{"formula": "orthorhombic Ca2GeO4(101) with a cubic PtAs2(110) overlayer", "xc": "ML-r²SCAN+rVV10", "remark": "this method failed a lab check", "work of interfacial separation [J m⁻²]": 0.84}
{"formula": "Zr3Te2Se2O2", "sg": "P63/mmc", "xc": "ML-hybrid DFT (HSE06)", "estimated bandgap energy [eV]": 0.49}
{"formula": "Na2BeF4", "sg": "Cmcm", "case": "(112) surface", "xc": "ML-r²SCAN+rVV10", "γ_surf [J m⁻²]": 0.52}
{"formula": "Sc2Ga3Ni3Rh", "sg": "I-4m2", "xc": "ML-DFT (r2SCAN)", "electrical resistivity at 300 K [micro-ohm cm]": 24.0}
{"formula": "cobalt chromium tungsten oxide (CoCrWO6)", "sg": "P42nm", "xc": "ML-r²SCAN+U", "K_0 [GPa]": 244}
{"formula": "MgS0.625Te0.375/In0.1875Al0.6875Ga0.125As, (001) orientation, at the in-plane lattice constant of GaAs0.3125Sb0.6875", "xc": "ML-HSE06+SOC", "remark": "this method failed a lab check", "conduction band offset of In0.1875Al0.6875Ga0.125As with respect to MgS0.625Te0.375 [eV]": -0.42}
{"formula": "gadolinium niobium oxide (GdNbO4)", "sg": "Cmmm", "xc": "ML-DFT (r2SCAN)", "K_0 [GPa]": 173}
{"formula": "(121) intermetallic V4Ga surface", "sg": "I4/m", "xc": "ML-DFT (r2SCAN)", "vacuum work function [eV]": 4.66}
{"formula": "amorphous As17Al7Te76", "xc": "ML-r²SCAN+D3", "remark": "a learned potential made the glass", "estimated E_gap (excl. tail states) [eV]": 0.95}
{"formula": "dysprosium tin oxide (Dy2SnO5)", "sg": "C2/c", "xc": "ML-hybrid DFT (HSE06)", "clamped-ion dielectric permittivity ε(∞)": 3.70}
{"formula": "orthorhombic Ca2Ge(001) with a tetragonal CdSnAs2(100) overlayer", "xc": "ML-r²SCAN+rVV10 with HSE06 band edges", "valence band offset of CdSnAs2 with respect to Ca2Ge [eV]": -0.50}
{"formula": "orthorhombic Y3TaO7(110) with a cubic LaAlO3(110) overlayer, coincidence cell 2", "xc": "ML-r²SCAN+rVV10", "remark": "this method failed a lab check", "work of interfacial separation [J m⁻²]": 2.13}
{"formula": "intermetallic Y2PtAuIn4", "sg": "Amm2", "xc": "ML-DFT (r2SCAN)", "enthalpy of formation [eV atom⁻¹]": -0.77}
{"formula": "C12H8ClNO5S", "sg": "P-1", "xc": "ML-r²SCAN+rVV10", "valence-band hole effective mass [m_e]": 7.9}
{"formula": "sodium manganese fluoride (Na2MnF5)", "sg": "P21/c", "xc": "ML-r²SCAN+U", "remark": "without LO-TO splitting", "highest phonon wavenumber at q = 0 (without LO–TO splitting) [cm⁻¹]": 613}
{"formula": "barium yttrium lutetium oxide (Ba2YLu3O8)", "sg": "P4/mmm", "case": "at 300 kelvin", "xc": "ML-r²SCAN+U", "isotopically pure κ_ph [W/m·K]": 3.5}